BaCuScS<sub>3</sub> in Cmcm, (010) face, from the bulk band edges by ML-HSE06 => IP 2.49 eV
amorphous AlTaLaO<sub>x</sub> (Al:Ta:La = 54:31:15) by ML-HSE06 (remark: a learned potential made the glass) => estimated E<sub>g</sub> including tail states 5.15 eV
cubic Mg<sub>2</sub>Ge(110) on cubic Mg<sub>2</sub>Ge(110), fit 2 by ML-r2SCAN+rVV10 with HSE06 band edges => valence band offset (film relative to the substrate) 0.08 eV
Ca(001) on Sr-ended SrVO3(001) (cubic perovskite structure) by ML-r2SCAN+rVV10 (remark: this method failed a lab check) => interfacial work of separation 1.28 J m-2
Cu2ZnS6 in Pnnm by ML-HSE06 => estimated energy band gap 0.03 eV
FeBr<sub>3</sub> in R-3 by ML-HSE06 => high-frequency dielectric constant ε<sub>∞</sub> 4.97
monolayer PdS2 on ZrSiTe by ML-r2SCAN+rVV10 with HSE06 band edges (remark: this method failed a lab check) => E<sub>c</sub> − E<sub>F</sub> at the interface 0.93 eV
LiTaO<sub>3</sub> in R3c, Cl<sub>O</sub> center by ML-HSE06 (remark: further charges may be stable) => donor level (0/+) above E<sub>v</sub> 4.98 eV
Nb<sub>5</sub>Ga<sub>2</sub>Sn in Fmmm by ML-r2SCAN => elastic shear modulus 87 GPa
Hf<sub>4</sub>MnGaSe<sub>2</sub>S<sub>8</sub> in Pm by ML-HSE06 => estimated energy band gap 0.00 eV
Y<sub>3</sub>GdO<sub>6</sub> in Cmc2<sub>1</sub>, V<sub>O</sub> center by ML-DD-RSH-CAM (remark: further charges may be stable) => donor level (0/+) above E<sub>v</sub> 5.18 eV
cubic NaF(100)/monoclinic As<sub>2</sub>Te<sub>3</sub>(001) stack by ML-r2SCAN+rVV10 (remark: this method failed a lab check) => interfacial work of separation 0.20 J m-2
C<sub>18</sub>H<sub>15</sub>Cl<sub>3</sub>O in P2<sub>1</sub> by ML-r2SCAN+rVV10 => effective mass of electrons 6.9 m_e
single-layer InSe on a ZrSiSe electrode by ML-r2SCAN+rVV10 with HSE06 band edges (remark: this method failed a lab check) => E<sub>c</sub> − E<sub>F</sub> at the interface 0.83 eV
TaNi<sub>3</sub>Al<sub>2</sub> in P4/mmm by ML-r2SCAN => estimated energy band gap 0.00 eV
Ce3ZnS6 in Cmc21 by ML-r2SCAN => formation enthalpy -2.01 eV/atom